Estimated by a model fitted to DFT

{"compound": "magnesium tungstate (010) (P2/c) with a scandium borate (10-14) (R-3c) overlayer", "method": "surrogate r2SCAN+rVV10", "work of separation [J/m²]": 0.79}
{"compound": "titanium diboride (10-12) (P6/mmm) with a titanium monoselenide (10-10) (P63/mmc) overlayer", "method": "surrogate r2SCAN+rVV10", "work of separation [J/m²]": 2.32}
{"compound": "Fd-3m NdPt2(100) on P4/mmm CoPt(001)", "method": "surrogate r2SCAN+rVV10", "work of separation [J/m²]": 4.05}
{"compound": "Hf5Ge3(10-10) (P63/mcm) with a ditungsten boride (211) (I4/mcm) overlayer", "method": "surrogate r2SCAN+rVV10", "work of separation [J/m²]": 4.75}
{"compound": "P63/mmc Na3As(0001) on P3121 GaPO4(0001)", "method": "surrogate r2SCAN+rVV10", "work of separation [J/m²]": 2.71}
{"compound": "aluminum fluoride (0001) (R-3c) with a ScRh3(111) (Pm-3m) overlayer", "method": "surrogate r2SCAN+rVV10", "remark": "this method failed a lab check: work of separation", "work of separation [J/m²]": 1.03}
{"compound": "Ti3Ge(101) (I-4) with a lanthanum hexaboride (111) (Pm-3m) overlayer", "method": "surrogate r2SCAN+rVV10", "work of separation [J/m²]": 2.87}
{"compound": "interface between Pt3Sn(111) and ruthenium monosilicide (110)", "method": "surrogate r2SCAN+rVV10", "remark": "this method has passed no lab check, and failed one on pairs that react", "work of separation [J/m²]": 3.17}